1. Tl (0001) contact to 1L-WS₂: ML-r2SCAN+rVV10 unrelaxed work of separation 0.4 J/m²
2. Ni (111) contact to 1L-WSi₂N₄: ML-r2SCAN+rVV10 unrelaxed work of separation 0.5 J/m²
3. TaSe₂ contact to 1L-GaTe: ML-r2SCAN+rVV10 unrelaxed work of separation 0.3 J/m²
4. monolayer arsenene on NiSi2(111): ML-r2SCAN+rVV10 unrelaxed work of separation 0.7 J/m²
5. Nb (110) contact to 1L-HfS₂: ML-r2SCAN+rVV10 unrelaxed work of separation 2.5 J/m²
6. Mg (10-10) contact to 1L-MoSe₂: ML-r2SCAN+rVV10 unrelaxed work of separation 0.5 J/m²
7. monolayer MoSSe (S side down) on CoSi2(111): ML-r2SCAN+rVV10 unrelaxed work of separation 0.4 J/m²
8. Pd (100) contact to 1L-BiOI: ML-r2SCAN+rVV10 unrelaxed work of separation 1.1 J/m²
9. Fe (110) contact to 1L-phosphorene: ML-r2SCAN+rVV10 unrelaxed work of separation 3.9 J/m²
10. Au (100) contact to 1L-α-In₂Se₃ (octahedral In down): ML-r2SCAN+rVV10 unrelaxed work of separation 0.8 J/m²
11. Ru (10-10) contact to 1L-PtTe₂: ML-r2SCAN+rVV10 unrelaxed work of separation 2.3 J/m²
12. Mg (0001) contact to 1L-ZrSe₂: ML-r2SCAN+rVV10 unrelaxed work of separation 0.8 J/m²
13. HfN (100) contact to 1L-h-BN: ML-r2SCAN+rVV10 unrelaxed work of separation 0.5 J/m²
14. As (0001) contact to 1L-SnS₂: ML-r2SCAN+rVV10 unrelaxed work of separation 0.3 J/m²
15. CuZn (110) contact to 1L-SnSe₂: ML-r2SCAN+rVV10 unrelaxed work of separation 3.8 J/m²
16. TaS₂ contact to 1L-GaSe: ML-r2SCAN+rVV10 unrelaxed work of separation 0.3 J/m²
17. monolayer HfSe2 on Ta2Se: ML-r2SCAN+rVV10 unrelaxed work of separation 0.4 J/m²
18. monolayer α-In2Se3 (octahedral In down) on TiC(100): ML-r2SCAN+rVV10 unrelaxed work of separation 0.6 J/m²
19. NbS₂ contact to 1L-BiOBr: ML-r2SCAN+rVV10 unrelaxed work of separation 0.2 J/m²
20. monolayer MoSSe (S side down) on TiTe2: ML-r2SCAN+rVV10 unrelaxed work of separation 0.3 J/m²
21. monolayer MoSe2 on 1T-TaS2: ML-r2SCAN+rVV10 unrelaxed work of separation 0.3 J/m²
22. Ca₂N contact to 1L-GeS: ML-r2SCAN+rVV10 unrelaxed work of separation 2.3 J/m²
23. VS₂ contact to 1L-h-BN: ML-r2SCAN+rVV10 unrelaxed work of separation 0.3 J/m²
24. RhTe₂ contact to 1L-ZrS₂: ML-r2SCAN+rVV10 unrelaxed work of separation 0.3 J/m²